Estimates, from a fitted model

compound | ML-estimated highest phonon frequency ω_max [THz]
SrAl2SiH4 = 45
Pd2NiWO6 (space group P21/c, monoclinic) = 24
Sc2SiC = 18
Mn0.24Fe0.76CO3 = 44
Ni0.37Fe0.63Al2O4 = 24
Ca3Co2S6 = 11
Zn2NiTeS6 (space group I4/m, tetragonal) = 12
As1.78Sb0.22S3 = 12
CaCd4Te3Se2 = 6.7
CsAg3(IrO3)2 = 20
Nd2MgSnS6 = 11
Ag2ReF6 = 18
Sr2CaNbO6 (space group Fm-3m, cubic) = 24
V1.1Se0.09Te1.91 = 8.0
Ca2YTaO6 = 24
K2Na4PtCl2O8 = 25
BiMgO(PO4) (space group P-1, triclinic) = 33
Ca0.8Ba0.2O (space group Fm-3m, cubic) = 12
CaIr0.58Rh0.42O3 = 20
SrH2SO5 = 81
Al3P2Sb = 13
BaAl4B2P2O15 = 42
Sr2GeS4 = 13
Sr(HO)2 = 120